Machine-learning estimates, not calculations

formula  case  functional  remark  +5/+3 level, VBM-referenced [eV]
monoclinic HfO2  complex of a barium atom occupying a hafnium site and phosphorus on the oxygen site  estimated HSE06  shallow levels aren't counted  1.47